Machine-learning estimates, not calculations

estimated r2SCAN+rVV10 predicts that R-3c InF3(0001) on Fm-3m ThO2(111) has a separation work of 1.11 J/m2.

estimated r2SCAN+rVV10 predicts that the HoRh(100)/Si(111) interface (remark: this method failed a lab check: work of separation) has a separation work of 4.2 J/m2.